Estimated by a model fitted to DFT

Q: What does surrogate r²SCAN+rVV10 give for BAs(100) on a BaS3(001) substrate?
A: The work of separation is 1.12 J/m².

Task: estimate the surrogate r²SCAN+rVV10 result for ZrB2(11-20) on a SrMoO4(112) substrate (remark: this method failed a lab check: work of separation).
Answer: work of separation 1.82 J/m²

Task: estimate the surrogate r²SCAN+rVV10 result for ScPd3(100) on a cubic C(100) substrate (remark: this method failed a lab check: work of separation).
Answer: work of separation 4.41 J/m²

Task: estimate the surrogate r²SCAN+rVV10 result for YB6(110) on a PtSb(10-10) substrate.
Answer: work of separation 1.93 J/m²